{"compound": "HgAgAu2", "space_group": "P4/mmm", "method": "ML-DFT-r2SCAN", "mass per unit volume [g/cm³]": 15.8}